Rough figures, taken from calculations and perturbed at random

## bulk hexagonal BN, Al_B-C_B complex
approximate HSE06 results
transition level above valence band (0/-1): 5.09 eV

## cubic Y2O3 [Ia-3], Hf occupying one Y site directly beside Zr at a site normally held by Y
approximate HSE06 results
stabilization energy of the pair in Hf_Y(0) + Zr_Y(-1) → Hf_Y–Zr_Y(-1): 0.35 eV

## monoclinic HfO2, complex of N in place of one O atom and Ti substituting for Hf
approximate HSE06 results
remark: the host may rearrange around N_O–Ti_Hf(+5); the host may rearrange around N_O(+6); N_O(+6) may not be converged
Fermi-level-dependent binding energy at the host's own trapped hole's level: 1.22 eV

## β-Ga2O3, +3 state of P_int
approximate r2SCAN results
migration energy (along [0 1 0]): 1.86 eV

## HfZrO4 [Pc], C in place of one O atom paired with Sc in place of one Hf atom, an ordered alloy
approximate HSE06 results
remark: the host may rearrange around C_O–Sc_Hf(+5); C_O–Sc_Hf(+5) may not be converged; the host may rearrange around C_O(+6); C_O(+6) may not be converged
energy released by the reaction C_O(+6) + Sc_Hf(-1) → C_O–Sc_Hf(+5): 1.1 eV

## zinc-blende GaAs, nearest-neighbour pair of the H interstitial and a single Sn atom replacing Ga
approximate HSE06 results
ε(+2/0) above the valence band maximum: 0.58 eV

## α-Al2O3 [R-3c], Ga on Al's site next to Ge on Al's site
approximate HSE06 results
neutral complex dissociation energy: 0.21 eV

## wurtzite AlN, N at an interstitial site as a nearest neighbour of one S atom in place of a host N atom
approximate HSE06 results
stabilization energy of the pair in S_N(+1) + N_i(-1) → S_N–N_i(0): 1.33 eV

## hexagonal La2O3, Sr at a site normally held by La as a nearest neighbour of a single Si atom replacing La
approximate HSE06 results
defect-pair binding energy for Si_La(+1) + Sr_La(-1) → Si_La–Sr_La(0): 0.23 eV

## SiO2, C(i) carrying total charge 0, α-quartz
approximate r2SCAN results
remark: The r2SCAN search in 72 sites also met a path whose top is at only about 2.5 eV; The lowest form's or the saddle's largest moves, in the smaller cell and then in HSE06, add up to over 0.8 Å, so HSE06's value is less sure
migration enthalpy (in all three dimensions): 3.21 eV

## monoclinic ZrO2, C_O substitutional defect in the first coordination shell of one C atom in place of a host O atom
approximate HSE06 results
remark: C_O–C_O(+8) has rearranged away from the named sites; C_O–C_O(+8) may not be converged; C_O(+6) may not be converged; a level of C_O–C_O may be missing
binding energy (positive if they attract) (Fermi level at the host's own trapped hole's level): -10.13 eV

## wurtzite GaN, 1NN complex of S on the N sublattice with one O atom in place of a host N atom
approximate HSE06 results
binding energy of the pair in charge state 0: -0.28 eV

## silicon, substitutional Ge on the Si site paired with one Ni atom in an interstitial position at nearest-neighbour distance
approximate HSE06 results
remark: Ge_Si–Ni_i(+1) is lower with its parts further apart
binding energy (Fermi level at the valence band's top): -0.38 eV

## rutile SnO2, single Zn atom replacing Sn directly beside the Sb-on-Sn substitution
approximate HSE06 results
E_B (neutral): 2.99 eV

## SiC [P63mc], Ru on interstitial sites carrying total charge 0, 4H
approximate r2SCAN results
migration barrier (within the (0 0 1) plane): 1.14 eV

## rock-salt MgO, interstitial H beside B substituting for Mg
approximate HSE06 results
transition level above valence band (+2/0): 3.2 eV